crystal  method  remark  interfacial work of separation [J m-2]
P4/mbm Nb3B2(100) on I41md NbP(001)  ML-r2SCAN+rVV10  this method failed a lab check  4.7
I41/amd BaCu2O2(001) on R-3c RhF3(10-14)  ML-r2SCAN+rVV10  this method failed a lab check  2.4
YNi2(100) (Fd-3m) on top of VFeSb(110) (F-43m)  ML-r2SCAN+rVV10  this method failed a lab check  3.2
F-43m TiCoSb(110) on I-42d CuSiS2(110)  ML-r2SCAN+rVV10  this method failed a lab check  1.6
TiS2(0001) (P-3m1) on top of ZnSnP2(101) (I-42d)  ML-r2SCAN+rVV10  this method failed a lab check  0.5
Pm-3m YAg(110) on Cmc21 Si2N2O(110)  ML-r2SCAN+rVV10  this method failed a lab check  2.6
Cmcm Ta3N5(110) on Pm-3m NbO(100)  ML-r2SCAN+rVV10  this method failed a lab check  3.3
LaOF(001) (P4/nmm) on top of CsBr(110) (Pm-3m), coincidence cell 2  ML-r2SCAN+rVV10  this method failed a lab check  0.5